Pd4Zn3Si (I4/mmm); ML-DFT (r2SCAN); electronic DOS at the Fermi energy 0.35 per eV per atom
La6NiAg2 (P21/c); ML-DFT (r2SCAN); electronic DOS at the Fermi energy 1.0 per eV per atom
Rh2NiGa4 (Cmmm); ML-DFT (r2SCAN); electronic DOS at the Fermi energy 0.43 per eV per atom
YV3Zn6Sn3 (C2/m); ML-DFT (r2SCAN); electronic DOS at the Fermi energy 0.26 per eV per atom